Approximate values: calculated results with some random noise added.

Modelling ML PdSe<sub>2</sub>/Nb<sub>2</sub>CS<sub>2</sub> with approximate r2SCAN+rVV10, one finds that the unrelaxed work of separation W<sub>sep</sub> is about 0.6 J/m2.
Density functional theory with approximate r2SCAN puts the unrelaxed work of separation for crystalline NbPt in contact with a-Al<sub>2</sub>O<sub>3</sub>, with 2 interfacial O atoms per nm² (remark: a learned potential made the glass) at 2.5 J/m2.
The approximate r2SCAN result for the unrelaxed work of separation of Be<sub>3</sub>Mo in contact with a-Al<sub>2</sub>O<sub>3</sub> (remark: a learned potential made the glass) is 2.69 J/m2.
The approximate r2SCAN result for the unrelaxed work of separation of largely disordered CrSr in contact with a-ZrO<sub>2</sub>, with 2 interfacial O atoms per nm² (remark: a learned potential made the glass) is about 3.39 J/m2.
The approximate r2SCAN+rVV10 unrelaxed work of separation W<sub>sep</sub> for monolayer h-BN on MoSi2(110) is about 0.83 J/m2.
The approximate r2SCAN+rVV10 unrelaxed work of separation W<sub>sep</sub> for ML WS<sub>2</sub>/TiN(110) is about 1.08 J/m2.
